Surrogate-model predictions for real and hypothetical materials (not simulated directly).

Sc2Ti3Cu2O10 in Pm by ML-G0W0 with spin-orbit coupling => predicted band-gap energy 2.37 eV
zinc silicate in Imma, orthorhombic by ML-HSE06 => predicted band-gap energy 4.20 eV
C41H35FePtP2 in P1, triclinic by ML-HSE06 => predicted band-gap energy 2.65 eV
LiMgAlP2 in P-3m1 by ML-DD-RSH-CAM with spin-orbit coupling => predicted band-gap energy 1.90 eV
CdSr7Ti4Tc4O24 in P4/mmm by ML-HSE06 => predicted band-gap energy 2.17 eV
Cs3TiCl7 in P-1 by ML-HSE06 => predicted band-gap energy 3.20 eV
Eu4Co3RuO12 in P-1 by ML-HSE06 => predicted band-gap energy 0.95 eV
RbMgC3O6 in C2221 by ML-HSE06 => predicted band-gap energy 4.77 eV
FeGePO in Cm, monoclinic by ML-HSE06 => predicted band-gap energy 0.05 eV
InZnSrBa in P4/nmm, tetragonal by ML-HSE06 => predicted band-gap energy 0.00 eV
Nb2MnSiO6 in P2_1, monoclinic by an ML model of an optimally tuned hybrid with spin-orbit coupling => predicted band-gap energy 1.86 eV
C2H3KN10O3 in P2_1/c, monoclinic by ML-HSE06 => predicted band-gap energy 4.37 eV